A fitted model's guesses (not first-principles results):

crystal, symmetry, system, theory, remark, result
film of ZrGa on a-ZrO2, -, -, ML-r²SCAN, a learned potential made the glass, work of separation with slabs frozen at the interface geometry 2.81 J m⁻²
GaAs0.5625P0.4375/AlAs0.125P0.875 heterojunction on GaP(001), -, -, ML-HSE06 with spin–orbit coupling, this method failed a lab check, E_v(first layer) - E_v(second layer) 0.92 eV
SrO (100) (Fm-3m)/HfSe2 (0001) (P-3m1) interface, -, -, ML-r2SCAN+rVV10 with HSE06 band edges, -, E_v(film) - E_v(substrate) -0.05 eV
AlMg5B23, P1, -, ML-r2SCAN+rVV10, -, incompressibility 164 GPa
amorphous K-doped SiO2 (15 cation % K), -, -, ML-r²SCAN, a learned potential made the glass, static relative permittivity ε_r 4.76
Bi(0001) on SiO2(0001) (quartz structure), -, -, ML-r2SCAN+rVV10, this method failed a lab check, work of separation (WoS) 0.19 J m⁻²
CaLa3Si3O6, "Pnma, #62", -, ML-r²SCAN, without LO-TO splitting, top zone-centre optical mode 757 1/cm
Cs2VO(P2O7), Pnma, -, ML-r2SCAN+U, without LO-TO splitting, top zone-centre optical mode 1262 1/cm
Hf2Ni/CdZnTe2 (001) stack, -, -, ML-r²SCAN, -, interfacial energy per unit area (γ_int) 0.28 J m⁻²
β-Al0.25In0.25Ga1.5O3/β-Al0.75In0.5Ga0.75O3 heterojunction on β-Al0.5Ga1.5O3(010), -, -, an ML model of a dielectric-dependent hybrid with spin–orbit coupling, this method failed a lab check, E_v(first layer) - E_v(second layer) -0.04 eV
amorphous Hf21.1Si7.6Zr3.8Al2.1O59.5N5.9, -, -, ML-r²SCAN, a learned potential made the glass, static relative permittivity ε_r 15.5
GaSe2, "R3m, #160", -, ML-rev-vdW-DF2, -, estimated E_gap 0.00 eV
Fe3Ti on amorphous HfO2, -, -, ML-r²SCAN, a learned potential made the glass; this method failed a lab check, effective work function 3.87 eV
PrInO3 (praseodymium indate), "Pm-3m, #221", "(110) face, from the bulk band edges", ML-r²SCAN, 4f levels left out, ionization potential 5.75 eV
La5IrGa2, "Pbam, #55", "Ir and La on each other's sites, charge: 0", ML-r²SCAN, -, formation energy of a close antisite pair 3.17 eV
ZrCaNiSi3, "Fmmm, #69", -, ML-r²SCAN, -, G 75 GPa